Estimated by a model fitted to DFT

polar orthorhombic HfO2, Lu on Hf's site next to Ta on Hf's site by ML-HSE06 → complex binding energy, Lu_Hf(-1) + Ta_Hf(+1) → Lu_Hf–Ta_Hf(0) 0.26 eV